Within ML-r2SCAN+SOC, Na3Sc(CO3)3 (Ama2) is found to have a spin-splitting energy ΔE (CB) of 0 meV.
ScMg₂VN₄ (Pmn2₁) was studied in ML-r2SCAN+SOC, where its spin-splitting energy ΔE (CB) equals 0 meV.